Machine-learning estimates, not calculations

film of cubic LaCd(100) on hexagonal VB2(10-11) by ML-r2SCAN+rVV10 => work of separation (WoS) 2.87 J/m²
film of tetragonal ZnSnP2(100) on tetragonal BaCu2O2(001) by ML-r2SCAN+rVV10 => work of separation (WoS) 0.8 J/m²
Cmcm HfGe2(010) on Pnma Co2Si(001) by ML-r2SCAN+rVV10 => work of separation (WoS) 3.94 J/m²
film of rock-salt ThSe(100) on orthorhombic TiGe2(010) by ML-r2SCAN+rVV10 => work of separation (WoS) 1.51 J/m²